CaTa2O4 (Pbcm, No. 57)
functional: ML-HSE06 hybrid DFT
birefringence: 1.074

Ba4Ag3 (R-3m, No. 166)
functional: ML-r2SCAN meta-GGA
bulk resistivity × electron mean free path: 23.2 ×10⁻¹⁶ Ω m²

Mg2Ag3PdPt3 (Immm, No. 71)
functional: ML-r2SCAN meta-GGA
spectral reflectance R(λ) at 450 nm: 54.6 %

YRuGaSb3 (P4/nmm, No. 129)
functional: ML-r2SCAN meta-GGA
imaginary part of the interband dielectric function at 1 eV: 33.8